Estimates from a network trained on simulations for possibly hypothetical materials

At the ML-r2SCAN+rVV10 shifted to the HSE06 gap level, CaYBiS4 [P2/m] shows a refractive index at long wavelengths of 2.57.
At the ML-r2SCAN+rVV10 level, monoclinic Ni6RuTe5 [#12] (remark: probably metallic, and in good metals electrons carry most of the heat) shows a minimum lattice thermal conductivity of 0.706 W/(m K).
According to ML-r2SCAN with HSE06 band edges, calcium on the gallium site (Ca_Ga) in orthorhombic RuGa2 [#70] (in the growth environment that most promotes this defect) (remark: further charges may be stable) has a formation energy with Fermi level at valence band top (charge 0) of 1.89 eV.
At the ML-r²SCAN level, orthorhombic La3Rh2Zn9 [#71] shows an elastic constant (C33) of 118 GPa.